Rough figures, taken from calculations and perturbed at random.

For a system consisting of the Al0.8125Ga0.1875P/Zn0.75Mg0.25S heterojunction (substrate: In0.0625Ga0.9375P(110)), the approximate HSE06 + SOC hole barrier from the first layer into the second is 1.1 eV.
The approximate r²SCAN result for the top of the highest hop in which the guest moves of diffusion of O-site N via O vacancies in zircon-type ZrSiO4 (+1 charge state) (remark: In r2SCAN a form with the empty site further from the guest, or the host further rearranged, lies up to 0.5 eV below the lowest compact form; The r2SCAN search in 96 sites also met a path whose top is at only about 1.8 eV) is 2.12 eV.
With the approximate r²SCAN functional, the activation energy of diffusion for diffusion of Ag-site Pd via Ag vacancies in fcc silver works out to 2.11 eV.
Turning to Sn_Ge or Sn_Si at the Si0.75Ge0.25/Si(001) interface (sheet concentration of 1.69×10¹⁴ atoms/cm²) (remark: the alloy is an ordered stand-in), the approximate r²SCAN partition energy (inside Si0.75Ge0.25 less inside Si) amounts to -0.01 eV.
